Estimates from a network trained on simulations for known or invented materials (not first-principles results)

[ML-r2SCAN] beta-Hf2O(PO4)2: isochoric specific heat at 298 K = 0.385 J/(g K)
[ML-r2SCAN] VMnRu2 (P4/mmm): unscreened plasma energy of free electrons = 4.04 eV